In place of calculations or measurements, all entries below give a machine-learned model's estimate of what the named method would yield. Some random noise has been added.

The predicted work of separation after relaxation for Ta-ended tungsten carbide-type TaN(0001) coated with Rh(111), with H at 7.7 atoms per nm² at the boundary (remark: not checked against measurements), using ML-r2SCAN, is about 4.05 J/m2.
We report the ML-r2SCAN+rVV10 relaxed interfacial work of separation for Sr-ended orthorhombic perovskite-type SrZrO3(101) covered first with 3/4 ML of H and then with RuAl(110) (remark: this method failed a lab check: a work of adhesion's change between two substrates) as about 0.9 J/m².
What does ML-r2SCAN give for the relaxed separation work (lower of the values for leaving the impurity on the film or on the substrate) of Al2O3(11-20) (corundum structure) coated with Ni(001), with 1.1e15 atoms/cm² of P at the boundary (remark: not checked against measurements)? 0.32 J/m2.
The entry for the Ta(110)/YOF(0001) (rhombohedral oxyfluoride structure) interface after the addition of 3.2 atoms/nm² of Mg (remark: this method failed a lab check: a work of adhesion's change between two substrates) records the ML-r2SCAN+rVV10 impurity-modified work of separation as 0.85 J/m².
